Estimated by a model fitted to DFT

ML-predicted DFT-HSE06 run on alpha-quartz SiO2 (P3221), As on Si's site next to interstitial Li (remark: shallow levels aren't counted) finished: transition level ε(0/2-) measured down from the CBM = 0.49 eV
surrogate DFT-HSE06 run on HfSiO4 (hafnium silicate) (I4_1/amd), defect pair of Sn substituting for Si and B substituting for Hf (remark: shallow levels aren't counted) finished: transition level ε(1+/0) measured down from the CBM = 6.49 eV
ML-estimated DFT-HSE06 run on ZrSiO4 (I41/amd), interstitial Cl next to interstitial H (remark: shallow levels aren't counted) finished: transition level ε(0/2-) measured down from the CBM = 1.22 eV
surrogate DFT-HSE06 run on α-gallium nitride, defect pair of an interstitial C atom and Zn substituting for Ga (remark: shallow levels aren't counted) finished: transition level ε(0/1-) measured down from the CBM = 0.67 eV
ML-predicted DFT-HSE06 run on rutile titanium dioxide (P4_2/mnm), defect pair of an interstitial H atom and an interstitial Be atom (remark: shallow levels aren't counted) finished: transition level ε(3+/1+) measured down from the CBM = 0.29 eV
surrogate DFT-HSE06 run on 4H-silicon carbide, defect pair of an interstitial Na atom and Pt substituting for Si (remark: shallow levels aren't counted) finished: transition level ε(1+/0) measured down from the CBM = 2.23 eV
ML-estimated DFT-HSE06 run on cubic scandium oxide (Ia-3), defect pair of an interstitial Mn atom and La substituting for Sc (remark: shallow levels aren't counted) finished: transition level ε(4+/3+) measured down from the CBM = 4.75 eV
ML-DFT-HSE06 run on alpha-Al2O3 (R-3c), F on O's site next to Mo on Al's site (remark: shallow levels aren't counted) finished: transition level ε(2+/1+) measured down from the CBM = 4.32 eV
ML-DFT-HSE06 run on monoclinic hafnium oxide, defect pair of an O self-interstitial and La substituting for Hf (remark: shallow levels aren't counted) finished: transition level ε(2+/1+) measured down from the CBM = 5.24 eV
estimated DFT-HSE06 run on InGaZnO4 (IGZO) (P2/m), defect pair of Si substituting for In and Mg substituting for In, an ordered alloy (remark: shallow levels aren't counted) finished: transition level ε(1+/0) measured down from the CBM = 2.62 eV
surrogate DFT-HSE06 run on 2H-molybdenum disulfide, defect pair of Ti substituting for Mo and Ga substituting for S (remark: shallow levels aren't counted) finished: transition level ε(0/1-) measured down from the CBM = 0.97 eV
surrogate DFT-HSE06 run on hexagonal lanthanum oxide (P-3m1), defect pair of Sc substituting for La and P substituting for La (remark: shallow levels aren't counted) finished: transition level ε(3+/2+) measured down from the CBM = 4.85 eV
ML-estimated DFT-HSE06 run on zinc blende SiGe, defect pair of an interstitial F atom and Ag substituting for Si, an ordered alloy (remark: shallow levels aren't counted) finished: transition level ε(1+/0) measured down from the CBM = 0.96 eV
estimated DFT-HSE06 run on monoclinic gallium oxide, defect pair of Mn substituting for Ga and Ge substituting for Ga (remark: shallow levels aren't counted) finished: transition level ε(2+/1+) measured down from the CBM = 2.83 eV
ML-estimated DFT-HSE06 run on MgO (magnesium oxide) (Fm-3m), defect pair of S substituting for O and Ca substituting for Mg (remark: shallow levels aren't counted) finished: transition level ε(3+/2+) measured down from the CBM = 6.35 eV
ML-estimated DFT-HSE06 run on c-silicon, defect pair of a substitutional Sb dopant and a substitutional Cl dopant (remark: shallow levels aren't counted) finished: transition level ε(1+/0) measured down from the CBM = 0.29 eV
ML-estimated DFT-HSE06 run on CaF2 (Fm-3m), In on Ca's site next to a vacancy of F (remark: shallow levels aren't counted) finished: transition level ε(1+/0) measured down from the CBM = 2.52 eV
ML-estimated DFT-HSE06 run on cubic gallium arsenide, defect pair of In substituting for Ga and antisite As on the Ga sublattice (remark: shallow levels aren't counted) finished: transition level ε(2+/1+) measured down from the CBM = 0.89 eV
surrogate DFT-HSE06 run on wurtzite beryllium oxide, defect pair of an interstitial Ni atom and a Be vacancy (remark: shallow levels aren't counted) finished: transition level ε(1+/0) measured down from the CBM = 8.32 eV
surrogate DFT-HSE06 run on ceria (CeO2) (Fm-3m), interstitial Li next to interstitial Ni (remark: shallow levels aren't counted) finished: transition level ε(5+/4+) measured down from the CBM = 2.86 eV
ML-estimated DFT-HSE06 run on tetragonal strontium titanate (I4/mcm), defect pair of Na substituting for Ti and Ca substituting for Ti (remark: shallow levels aren't counted) finished: transition level ε(0/1-) measured down from the CBM = 2.9 eV
ML-predicted DFT-HSE06 run on wurtzite zinc oxide (P6_3mc), defect pair of Li substituting for Zn and Ca substituting for Zn (remark: shallow levels aren't counted) finished: transition level ε(0/1-) measured down from the CBM = 2.24 eV
surrogate DFT-HSE06 run on wurtzite aluminum nitride, defect pair of an Al vacancy and W substituting for Al (remark: shallow levels aren't counted) finished: transition level ε(1+/0) measured down from the CBM = 3.73 eV
ML-DFT-HSE06 run on diamond-cubic germanium (Fd-3m), defect pair of an interstitial vanadium atom and an interstitial Cl atom (remark: shallow levels aren't counted) finished: transition level ε(2+/1+) measured down from the CBM = 0.46 eV
surrogate DFT-HSE06 run on zinc-blende GaP (F-43m), Cl on P's site next to a vacancy of P (remark: shallow levels aren't counted) finished: transition level ε(1+/0) measured down from the CBM = 0.84 eV
ML-predicted DFT-HSE06 run on 2H-tungsten diselenide, defect pair of an interstitial Mn atom and Re substituting for W (remark: shallow levels aren't counted) finished: transition level ε(2+/1+) measured down from the CBM = 0.82 eV
surrogate DFT-HSE06 run on alpha-quartz germanium dioxide, defect pair of Ga substituting for Ge and Fe substituting for Ge (remark: shallow levels aren't counted) finished: transition level ε(2+/1+) measured down from the CBM = 5.45 eV
ML-DFT-HSE06 run on monoclinic ZrO2 (P21/c), Sr on Zr's site next to interstitial Fe (remark: shallow levels aren't counted) finished: transition level ε(3+/1+) measured down from the CBM = 4.6 eV
ML-predicted DFT-HSE06 run on ZB indium phosphide, defect pair of K substituting for In and Cu substituting for In (remark: shallow levels aren't counted) finished: transition level ε(1-/2-) measured down from the CBM = 0.71 eV
ML-estimated DFT-HSE06 run on cubic BAs (F-43m), Cd on B's site next to Si on As's site (remark: shallow levels aren't counted) finished: transition level ε(1+/0) measured down from the CBM = 1.8 eV
ML-DFT-HSE06 run on ZnTe (F-43m), Ca on Zn's site next to interstitial Co (remark: shallow levels aren't counted) finished: transition level ε(1+/0) measured down from the CBM = 0.19 eV
ML-estimated DFT-HSE06 run on rhombohedral perovskite lanthanum aluminate, defect pair of Sn substituting for Al and As substituting for La (remark: shallow levels aren't counted) finished: transition level ε(1+/1-) measured down from the CBM = 1.62 eV